Estimates, from a fitted model

Columns: ML-estimated bulk modulus B [gigapascals]; ML-estimated average volume per atom [Å³]; ML-estimated thermal conductivity κ [W/m·K]
Rb2W2Se7 | 15 30.0 0.86
LaNi₄.₉₉Co₀.₀₁ | 130 14.36 32.5
PbBW | 130 15.66 15.4
RbNiO₂ | 56 16.41 3.45
GdBiO₃ | 90 15.58 1.47
Ba₅Al₃ | 19 40.8 1.06
KNa₄Ir₂ICl₁₂ | 17 26.3 0.66
Ca₆ZnO₈ | 120 13.38 5.0
Tb3AlC | 80 23.1 2.78
PtGeO | 220 13.84 8.6
Y₂Ce₂O₇ | 170 13.88 6.3
hexagonal Nd₀.₂₅Ho₀.₇₅H₃O₃ (#176) | 72 8.93 2.35
IrH0.04O1.96 | 300 10.51 81
Ru₃AlN₂ | 240 11.20 18.7
monoclinic Na₂MgF₄ (#14) | 57 11.99 4.45
AlFeCoSn | 150 13.65 15.4
C₄Ir₂O | 140 12.41 18.1
hexagonal CdCoNaO₃ (#174) | 110 11.80 2.85
Ba₃W₀.₇Mo₀.₃NbO₈.₅ | 80 14.85 1.14
Ir4Nb3Zn4 | 210 15.26 17.5
GdMn₀.₉Co₀.₁O₃ | 170 11.70 2.67
Tb₃Gd₃Hg₆Cl₂O₁₁ | 80 17.28 1.34
palladium(II) fluorosulfate (PdS₂O₆F₂) | 15 14.24 2.92
InNO3 | 52 13.15 2.41
Cd0.8Fe0.2S | 60 23.6 2.63
Ta₂.₇Ni₀.₃Ir | 270 16.50 9.7
Sm2Si4SnP6 (P21/c) | 64 21.1 2.33
HfAg₃ | 120 17.85 45.8
YMo₄P₁₂ | 150 15.62 6.5
Sn(Mo₃Se₄)₂ | 59 21.1 1.40
WO₂.₅F₀.₅ | 120 13.31 7.2
Si2MnAgO6 | 110 11.18 2.70